1. calcium nickel indium germanide (Ca₃NiIn₃Ge₂) (P6̄2m, #189): ML-r2SCAN plasmonic FOM (−Re ε/Im ε) at 633 nm 0.07
2. Bi-W-Ni compound Bi₂WNi₂ (P4/mbm, #127): ML-r2SCAN plasmonic FOM (−Re ε/Im ε) at 633 nm 0.11
3. Rh-Ir-Ga compound Rh₆IrGa (C2/m, #12): ML-r2SCAN plasmonic FOM (−Re ε/Im ε) at 633 nm 0.74
4. LaYHf6 (R3m): ML-r2SCAN plasmonic FOM (−Re ε/Im ε) at 633 nm 0.09
5. P1 Se2 Y3 (P3̄m1, #164): ML-r2SCAN plasmonic FOM (−Re ε/Im ε) at 633 nm 0.46
6. cobalt zirconium carbide (CoZr₃C₄) (Pm3̄m, #221): ML-r2SCAN plasmonic FOM (−Re ε/Im ε) at 633 nm 0.04
7. Hf14 Mn1 Pd2 Sn1 Zr14 (Cmmm, #65): ML-r2SCAN plasmonic FOM (−Re ε/Im ε) at 633 nm 0.24
8. barium rhodium arsenide (Ba₂Rh₆As₅) (I4/mmm, #139): ML-r2SCAN plasmonic FOM (−Re ε/Im ε) at 633 nm 0.03
9. Ti-Ru-Ir compound TiRuIr₆ (P4/mmm, #123): ML-r2SCAN plasmonic FOM (−Re ε/Im ε) at 633 nm 0.13
10. Ag29 Ba14 In8 Mg5 Pd21 (P4̄m2, #115): ML-r2SCAN plasmonic FOM (−Re ε/Im ε) at 633 nm 0.69
11. lanthanum yttrium manganese silicide (La₃YMn₄Si₄) (R3̄m, #166): ML-r2SCAN plasmonic FOM (−Re ε/Im ε) at 633 nm 0.01
12. VRh6Ga (P4/mmm): ML-r2SCAN plasmonic FOM (−Re ε/Im ε) at 633 nm 0.31